Within ML-r²SCAN+rVV10, Fr₆Rb₂CaCd₇Te₂₀ (No. 2) is found to have a κL (avg., isotopically pure, 300 K, r2SCAN-BTE) of 0.269 W/(m·K).